Estimates, from a fitted model

Columns: ML-estimated band-gap energy [eV]; ML-estimated volume modulus [GPa]; ML-estimated atomic volume [Å³ per atom]; ML-estimated Debye θ [K]
HoTaS4, 1.65 67 21.5 248
Li5GaTe4, 2.07 26 24.9 201
Al0.12Ga0.38In0.25B0.25P, 1.92 90 19.15 427
CuGaS0.08Se0.92Te, 1.46 60 24.1 246
Fe1.05Mn0.01Ge0.48Pt0.48H6O6, 2.28 66 8.47 443
Rb0.4Cs3.6BaV2S8, 2.21 19 32.1 165
Ti2Si0.25Sn0.75Se6, 0.34 36 23.2 207
LiSmRh2Se5, 0.65 69 20.4 233
TlAuSe2, 0.81 34 26.2 132
RbTb0.97Pr0.03Se2, 2.93 39 30.6 219
NiAsH3O4, 3.80 48 10.01 401
Ag2TeO4, 2.08 80 14.01 210
Ca0.78Sr0.22TiO3, 3.30 170 11.40 617
Na0.2AsAu2.8Se4, 0.95 34 24.4 142
Er3AlS6, 2.98 79 22.0 294
Ti0.1Mg0.9N, 2.86 120 11.50 697